Learned estimates of DFT results for known or invented materials (not simulated directly)

With ML-r²SCAN, we obtain for Sr2Ca7Zn14GaAg7 (space group #139) a lowest of the three principal unscreened plasma energies of 2.92 eV.
With ML-r²SCAN, we obtain for Ba3Tc4Li2 (space group #12) a lowest of the three principal unscreened plasma energies of 1.03 eV.
Calculations on Zr5AsSeS7 (space group #111) with ML-r2SCAN+rVV10 yield a lowest of the three principal unscreened plasma energies of 1.04 eV.
Calculations on Zr4Al10Pt5Au5 (space group #157) with ML-r²SCAN yield a lowest of the three principal unscreened plasma energies of 1.67 eV.
Calculations on La3Pt2Si4 (space group #12) with ML-r²SCAN yield a lowest of the three principal unscreened plasma energies of 2.06 eV.
Calculations on Na8Zn28GeAs3 (space group P-4m2) with ML-r²SCAN yield a lowest of the three principal unscreened plasma energies of 2.00 eV.
Calculations on Ta3Y4Mo2 (space group #164) with ML-r²SCAN yield a lowest of the three principal unscreened plasma energies of 2.38 eV.
With ML-r²SCAN, we obtain for La2Mo2C3 (space group P21/c) a lowest of the three principal unscreened plasma energies of 1.73 eV.